Surrogate-model predictions

{"compound": "rhombohedral KLaTe2(0001)/rhombohedral RbDyS2(0001) interface", "method": "ML-predicted r2SCAN+rVV10", "ideal work of separation (W_sep) [J/m²]": 0.75}
{"compound": "orthorhombic zinc silicon nitride (120)/γ-Li3PO4(100) interface", "method": "ML-predicted r2SCAN+rVV10", "ideal work of separation (W_sep) [J/m²]": 1.99}